Properties predicted by machine learning (not calculations).

Co2Zr2C3 in C2/m | ML-DFT (r2SCAN) | volume-normalised absorption cross-section of a small spherical particle in water over 700–1350 nm: 4.9 μm²/μm³
Mg3Rh4Ge in P4/mmm | ML-DFT (r2SCAN) | volume-normalised absorption cross-section of a small spherical particle in water over 700–1350 nm: 6.9 μm²/μm³
Y2Au6Si3 in P-62m | ML-DFT (r2SCAN) | volume-normalised absorption cross-section of a small spherical particle in water over 700–1350 nm: 5.2 μm²/μm³
IrPdAl4 in P21/c | ML-DFT (r2SCAN) | volume-normalised absorption cross-section of a small spherical particle in water over 700–1350 nm: 5.7 μm²/μm³
CrBi8Pd2Au3 in Cmmm | ML-r2SCAN+rVV10 | volume-normalised absorption cross-section of a small spherical particle in water over 700–1350 nm: 3.4 μm²/μm³
orthorhombic Zr₃PdSe in No. 63 | ML-DFT (r2SCAN) | volume-normalised absorption cross-section of a small spherical particle in water over 700–1350 nm: 4.9 μm²/μm³
Y2FeIr in Pmc21 | ML-DFT (r2SCAN) | volume-normalised absorption cross-section of a small spherical particle in water over 700–1350 nm: 4.7 μm²/μm³
Mg4PtSc3 in Pmm2 | ML-DFT (r2SCAN) | volume-normalised absorption cross-section of a small spherical particle in water over 700–1350 nm: 4.9 μm²/μm³
monoclinic Mg₅Zn₂In₃Ag₅Pt₅ in No. 12 | ML-DFT (r2SCAN) | volume-normalised absorption cross-section of a small spherical particle in water over 700–1350 nm: 2.8 μm²/μm³
VMnCoIr in F-43m | ML-DFT (r2SCAN) | volume-normalised absorption cross-section of a small spherical particle in water over 700–1350 nm: 3.4 μm²/μm³
tetragonal CuAgAuZn in No. 119 | ML-DFT (r2SCAN) | volume-normalised absorption cross-section of a small spherical particle in water over 700–1350 nm: 0.59 μm²/μm³
tetragonal Y₄Po₈PtAu₂ in No. 141 | ML-DFT (r2SCAN) | volume-normalised absorption cross-section of a small spherical particle in water over 700–1350 nm: 4.8 μm²/μm³